Machine-learning estimates, not calculations

[ML-HSE06] monoclinic HfO2, complex of In on the Hf site and interstitial Be: pair binding energy (In_Hf(0) + Be_i(+2) → In_Hf–Be_i(+2)) = 0.34 eV
[ML-HSE06] hexagonal GaN, Si on N's site next to a vacancy of N: pair binding energy (Si_N(+1) + v_N(+1) → Si_N–v_N(+2)) = 0.47 eV